Values estimated by a neural network for possibly hypothetical materials (not first-principles results):

cubic Rb2TeCl6 (100)/hexagonal Co (10-10); ML-r²SCAN+rVV10 (remark: this method failed a lab check); work of separation 0.69 J/m²
BaTaGaO5 in R-3, at 300 K; ML-r²SCAN+U; isotopically pure lattice thermal conductivity 4.2 W/(m K)